Surrogate-model predictions

film of anti-ThCr2Si2-type Gd2BiO2(001) on orthorhombic CaZrO3(001)
functional: ML-estimated r2SCAN+rVV10
remark: this method failed a lab check: work of separation
work of separation per unit area: 1.5 J/m²

film of rhombohedral Ni3Se2(01-12) on TiO2(110) [P4_2/mnm]
functional: ML-estimated r2SCAN+rVV10
remark: this method failed a lab check: work of separation
work of separation per unit area: 0.3 J/m²

film of tetragonal Mo3B2(110) on monoclinic HfS3(001)
functional: ML-estimated r2SCAN+rVV10
remark: this method failed a lab check: work of separation
work of separation per unit area: 3.5 J/m²

I41/amd Mo2N(101) on Im-3m Fe(110)
functional: ML-estimated r2SCAN+rVV10
work of separation per unit area: 4.7 J/m²

film of monoclinic In2Ge2O7(110) on tetragonal K2HgO2(001)
functional: ML-estimated r2SCAN+rVV10
work of separation per unit area: 0.4 J/m²

F-43m ScNiSb(110) on P42/mnm TiO2(101)
functional: ML-estimated r2SCAN+rVV10
work of separation per unit area: 1.6 J/m²

film of perovskite Ti3AlC(100) on CsCl-type PrHg(110)
functional: ML-estimated r2SCAN+rVV10
work of separation per unit area: 2.1 J/m²

film of cubic ZrIr3(111) on hexagonal Ta4AlC3(0001)
functional: ML-estimated r2SCAN+rVV10
work of separation per unit area: 5.5 J/m²

film of tetragonal BaSe3(100) on β-TeO3(0001)
functional: ML-estimated r2SCAN+rVV10
work of separation per unit area: 1.8 J/m²

film of tetragonal Ta2Se(001) on orthorhombic HfGeTe4(010)
functional: ML-estimated r2SCAN+rVV10
remark: this method failed a lab check: work of separation
work of separation per unit area: 0.3 J/m²

C2/m Nb6C5(110) on P-6m2 WC(10-11)
functional: ML-estimated r2SCAN+rVV10
work of separation per unit area: 3.8 J/m²

Pmmn RuB2(001) on P-6m2 WC(10-11)
functional: ML-estimated r2SCAN+rVV10
work of separation per unit area: 4 J/m²

film of hexagonal Ti2AlC(0001) on cubic CoSi(111)
functional: ML-estimated r2SCAN+rVV10
work of separation per unit area: 5 J/m²

film of L10 NbIr(100) on cubic MgPd(111)
functional: ML-estimated r2SCAN+rVV10
work of separation per unit area: 3.8 J/m²

film of orthorhombic FeB(210) on orthorhombic Ir2Si(100)
functional: ML-estimated r2SCAN+rVV10
work of separation per unit area: 4.2 J/m²

film of chalcopyrite AgAlTe2(110) on half-Heusler ZrCoBi(110)
functional: ML-estimated r2SCAN+rVV10
work of separation per unit area: 1.7 J/m²

film of hexagonal WSe2(0001) on cubic Li2Se(110)
functional: ML-estimated r2SCAN+rVV10
work of separation per unit area: 0.3 J/m²

interface between Mo(110) and SrO(001)
functional: ML-estimated r2SCAN+rVV10
remark: this method failed a lab check: a work of adhesion's change between two substrates
interface separation energy: 1.1 J/m²

film of L12 Ni3Si(100) on tetragonal Fe2B(001)
functional: ML-estimated r2SCAN+rVV10
work of separation per unit area: 5.9 J/m²

film of rhombohedral RbSmO2(0001) on hexagonal InN(11-20)
functional: ML-estimated r2SCAN+rVV10
work of separation per unit area: 0.5 J/m²

film of cubic HoTl(111) on fcc Au(100)
functional: ML-estimated r2SCAN+rVV10
work of separation per unit area: 2.8 J/m²

film of tetragonal BaTe3(001) on orthorhombic GeSe(001)
functional: ML-estimated r2SCAN+rVV10
work of separation per unit area: 0.3 J/m²

film of cubic AcH2(111) on α-Ti3SiC2(0001)
functional: ML-estimated r2SCAN+rVV10
work of separation per unit area: 2.2 J/m²

V(110) on Pd-ended PdCoO2(0001) (delafossite structure)
functional: ML-estimated r2SCAN+rVV10
remark: this method has passed no lab check, and failed one on pairs that react
interface separation energy: 6.6 J/m²

film of tetragonal Nb5Ge3(110) on C40 NbGe2(10-11)
functional: ML-estimated r2SCAN+rVV10
work of separation per unit area: 3.4 J/m²

interface between Ga(010) and PbF2(111)
functional: ML-estimated r2SCAN+rVV10
remark: this method failed a lab check: a work of adhesion's change between two substrates
interface separation energy: 0.8 J/m²

film of hexagonal La(0001) on δ-Ni2Si(001)
functional: ML-estimated r2SCAN+rVV10
work of separation per unit area: 3.4 J/m²

film of tetragonal ZrSiS(001) on orthorhombic Cs2S3(010)
functional: ML-estimated r2SCAN+rVV10
remark: this method failed a lab check: work of separation
work of separation per unit area: 0.3 J/m²

film of rhombohedral PdCoO2(01-15) on cubic SrTl(111)
functional: ML-estimated r2SCAN+rVV10
work of separation per unit area: 2.5 J/m²

Fm-3m Au(100) on Fm-3m K2PdCl6(100)
functional: ML-estimated r2SCAN+rVV10
remark: this method failed a lab check: work of separation
work of separation per unit area: 0.4 J/m²

Ag(111) on MoC(10−10) (tungsten carbide structure)
functional: ML-estimated r2SCAN+rVV10
remark: this method has passed no lab check, and failed one on pairs that react
interface separation energy: 2.6 J/m²

film of cubic Tl2PtCl6(111) on cubic Na2S(111)
functional: ML-estimated r2SCAN+rVV10
work of separation per unit area: 0.4 J/m²